ML-r²SCAN predicts that Si2ZrGa2 (space group P4/mbm) has a plasma frequency of 4.8 eV.
ML-r²SCAN predicts that the La3CuSiSe7(10-10) surface (space group P63) has a surface energy of 0.6 J/m2.
ML-r2SCAN+rVV10 gives a neutral Ga vacancy defect (Vac(Ga)) in Ba2Ga (space group C2/m) (Ga-rich limit) a formation energy of 1.1 eV.
ML-r²SCAN gives Pt2HgGa (space group P4/mmm) a plasma frequency of 6.9 eV.
ML-r²SCAN predicts that the Zr2O(0001) surface (space group P312) has a work function of 4.0 eV.
ML-r²SCAN gives Sc and Fe on each other's sites in FeSc3O6 (space group Ia-3) (charge: 0) an energy to exchange two nearby atoms of 0.1 eV.
ML-r²SCAN gives an amorphous SiO2/HfO2 gate stack with 3.6×10¹⁴ cations/cm² in its 50% Ge–50% V oxide dipole layer (remark: a learned potential made the glass; this method failed a lab check; the HfO2 is largely crystalline) a threshold shift of -0.18 V.
ML-r²SCAN gives Zr7Sc3B5Te3 (space group P4/mmm) a bulk modulus of 115 GPa.
ML-r2SCAN+rVV10 with HSE06 band edges predicts that RuAl(110) bonded to X2 oxyorthosilicate-structured Y2SiO5(−111) has an electron barrier of 2.9 eV.
ML-r2SCAN+rVV10 gives monolayer phosphorene on Ti(10-10) a unrelaxed work of separation of 6.6 J/m².
ML-r²SCAN gives the HfMg–amorphous Al2O3 interface (remark: a learned potential made the glass; this method failed a lab check) an effective work function of 3.4 eV.
ML-r²SCAN predicts that amorphous HfBaOx (Hf:Ba = 75:25) (remark: a learned potential made the glass) has a static dielectric constant of 17.
ML-HSE predicts that CaBe2Al2N4 (space group P-3m1) has a predicted band gap of 3.5 eV.
ML-r2SCAN+rVV10 predicts that amorphous Hf77Si23 oxynitride with 35% N (remark: a learned potential made the glass) has a density of 8.4 g/cm³.
ML-r2SCAN+rVV10 predicts that a Ni3Sn4(001) (C2/m)/AgInS2(101) (I-42d) stack (remark: this method failed a lab check) has a work of separation of 1.1 J/m².
ML-r2SCAN+rVV10 predicts that a CuAl(001) (C2/m)/Sr3GeO(010) (Pnma) stack (remark: this method failed a lab check) has a work of separation of 1.6 J/m².
ML-r²SCAN gives a neutral Pd vacancy defect (Vac(Pd)) in Li5Pd4As (space group P4/m) (Pd-rich limit) a formation energy of 1.1 eV.
ML-r2SCAN+rVV10 predicts that Ga(010) bonded to MnP-structured NiGe(111) (remark: this method failed a lab check) has a work of separation of 2.1 J/m².
ML-r²SCAN gives orthorhombic Ru2Si3 a shear modulus of 126 GPa.
ML-r²SCAN gives NpB6O12 (space group R-3) a bulk modulus of 28 GPa.
ML-r2SCAN+rVV10 predicts that Bi2SBr (space group R-3m) has a predicted band gap of 0.0 eV.
ML-r2SCAN+rVV10 with HSE06 band edges predicts that the CuGaO2(11-20) (R-3m)/HfS2(0001) (P-3m1) heterointerface has a valence offset (film less substrate) of 0.9 eV.
ML-r²SCAN gives the Hf2Au/Si(110) contact, with Sc segregation an interface energy of 0.0 J/m².
an ML model of the study of adsorption in HSE06 (starting from r2SCAN's structures) gives the ScNbRu2(331) surface (space group Fm-3m) an adsorption energy of CO by HSE06 of -2.5 eV.
ML-r2SCAN+U gives a (102) slab of Na2V(CO3)(PO4) (space group P21) an ionization energy of 5.1 eV.
ML-r²SCAN gives KNa2Pb3Mn3In3Se12 (space group P2/m) an electronic permittivity of 9.
ML-r2SCAN+rVV10 predicts that monolayer WSSe (Se side down) on Tl(10-10) has a unrelaxed work of separation of 0.4 J/m².
ML-r²SCAN predicts that amorphous Fe–Te (88 at.% Fe and 12 at.% Te) (remark: a learned potential made the glass) has a density of 7.6 g/cm³.
ML-r2SCAN with hybrid band edges predicts that the SiGe–amorphous Ge0.8Ti0.2O2 interface (remark: a learned potential made the glass; this method failed a lab check) has an electron barrier of 1.2 eV.
ML-r²SCAN predicts that amorphous SiLaOx (Si:La = 68:32) (remark: a learned potential made the glass) has a predicted gap with tail states of 4.5 eV.
ML-r²SCAN gives the BiRh2Te2(0001) surface (space group P63/mmc) a work function of 4.8 eV.
ML-RPBE gives the Cr3V(010) surface (space group Cmm2) an adsorption energy of CO by RPBE of -2.0 eV.